Task: estimate the ML-r²SCAN result for Nb2Cr3InPd12Au3 (C2).
Answer: bulk modulus B 170 GPa

Task: estimate the ML-r²SCAN result for Ca4ZnIn2 (R-3m).
Answer: bulk modulus B 30.6 GPa

Q: What does ML-r²SCAN give for Cs1 H7 Li4 Mg1 (P6_3mc, hexagonal)?
A: The bulk modulus B is 25.9 GPa.

Q: What does ML-r²SCAN give for Rb3Ba2F7 (P42/mnm)?
A: The bulk modulus B is 32.9 GPa.

Task: estimate the ML-r2SCAN+rVV10 result for CaLa2S4 (calcium lanthanum sulphide) (R-3m, rhombohedral).
Answer: bulk modulus B 59 GPa

Q: What does ML-r²SCAN give for Ag3 Ga1 S5 Ti2 (P-6m2, hexagonal)?
A: The bulk modulus B is 71 GPa.

Q: What does ML-r²SCAN give for Ga2 Mg1 Sn2 (P4/mbm, tetragonal)?
A: The bulk modulus B is 51.6 GPa.

Task: estimate the ML-r2SCAN+rVV10 result for As1 Be1 Rb1 (C2/m, monoclinic).
Answer: bulk modulus B 29.4 GPa

Task: estimate the ML-r²SCAN result for SmMo2 (P63/mmc).
Answer: bulk modulus B 138 GPa

Task: estimate the ML-r²SCAN result for Cd2 Hf1 P3 Ti3 (I-4m2, tetragonal).
Answer: bulk modulus B 117 GPa

Task: estimate the ML-LDA result for SrCd (Cmcm).
Answer: bulk modulus B 30.5 GPa

Q: What does ML-r²SCAN give for Mg2Au3Ga (Ama2)?
A: The bulk modulus B is 96 GPa.